To the reader: each result here is what a machine-learned model estimates the named functional would give, not a calculation or measurement. Some random noise has been added.

The surrogate DFT-r2SCAN separation energy per unit area (after relaxation, impurity kept on the side that minimizes the energy) for Cu(001) bonded to W5Si3-type W5Si3(101) with sulfur at an areal density of 1.9 nm^-2 in between (remark: not checked against measurements) is 2.1 J/m².
Here the relaxed work of separation (impurity left on the energetically preferred surface) for Re(0001) on wolframite-type MgWO4(-111) with 9.0e14 chlorine atoms per square centimetre trapped beneath the film (remark: this method failed a lab check: a work of adhesion's change between two substrates) is given by surrogate r2SCAN+rVV10 as 0.31 J/m².
Using surrogate DFT-r2SCAN, we find that the work of separation (relaxed, with the impurity staying on whichever surface gives the lower energy) for the interface between Sn(100) and B-terminated aluminium diboride-type ScB2(11-21) containing 3.8e14 atoms/cm² of sulfur (remark: not checked against measurements) is about 1.1 J/m².
The value we adopt for the surrogate r2SCAN+rVV10 relaxed interfacial work of separation of the Ti(0001)-on-BaO-terminated cubic perovskite-type BaZrO3(001) interface carrying a sheet density of 8.5e14 chlorine atoms per cm² (remark: this method failed a lab check: a work of adhesion's change between two substrates) is 0.6 J/m².
Going by surrogate r2SCAN+rVV10, the work of separation after relaxation for the W(110)-on-N-terminated TaN(11-21) (ε-TaN type) interface carrying fluorine impurities at 8.6e14 cm⁻² (remark: this method has passed no lab check, and failed one on pairs that react) should be 0.98 J/m².
The surrogate DFT-r2SCAN number for the work of separation after relaxation of the interface between Nb(110) and niobium monoxide-type NbO(110) containing carbon at a dose of 3.0e14 cm^-2 (remark: not checked against measurements) is about 3.29 J/m².
Q: What is the surrogate DFT-r2SCAN interfacial work of separation (both surfaces relaxed, impurity retained by the one that binds it more strongly) for a layer of Sb(0001) on a substrate of MnP-type NiSi(111) with an amount of oxygen equivalent to 1.57 ML sandwiched between them (remark: not checked against measurements)? A: 0.03 J/m².
Surrogate r2SCAN+rVV10 predicts the relaxed separation work for W(110)/anti-CdI2-type Nb2C(0001) with chromium at a dose of 3.5e14 cm^-2 between film and substrate (remark: this method has passed no lab check, and failed one on pairs that react) to be about 4.7 J/m².
Next is the NiAl(110)/CuAl2-type Ni2B(112) boundary decorated with carbon at a coverage of 2/3 ML (remark: not checked against measurements), where surrogate DFT-r2SCAN puts the work of separation (relaxed, with the impurity staying on whichever surface gives the lower energy) at 1.89 J/m².
The table lists the surrogate DFT-r2SCAN relaxed work of separation for the Tl(0001)/ζ-Fe2N-type W2C(101) interface after the addition of a sheet density of 1.3e15 boron atoms per cm² (remark: not checked against measurements) as 0.4 J/m².
System: Cu(111) deposited over 1.4e15 atoms/cm² of nitrogen on MoSi-terminated A15-type Mo3Si(001) (remark: this method has passed no lab check, and failed one on pairs that react); functional: surrogate r2SCAN+rVV10; relaxed work of separation (impurity left on the energetically preferred surface): 2.0 J/m².
Q: What is the surrogate DFT-r2SCAN work of adhesion (energy per area to part the interface into relaxed surfaces, leaving the impurity where the energy is lower) for Au(001) deposited over hydrogen at 12.4 atoms per nm² on In2O3(110) (bixbyite type) (remark: not checked against measurements)? A: 0.05 J/m².
Note on Ag(111) on B-terminated aluminium diboride-type TaB2(0001) with nitrogen at a coverage of 0.44 ML between them (remark: not checked against measurements): relaxed work of adhesion with surrogate DFT-r2SCAN is 1.1 J/m².
The value we adopt for the surrogate DFT-r2SCAN work of separation of Pd(001) on rock salt-type MgO(110) with 0.80 ML of aluminum where the two meet (remark: not checked against measurements) is 1.7 J/m².
Density functional theory with surrogate DFT-r2SCAN puts the relaxed interfacial work of separation for Bi(0001) deposited over nitrogen impurities at 1.3e15 cm⁻² on fluorite-type NiSi2(110) (remark: not checked against measurements) at 0.4 J/m².
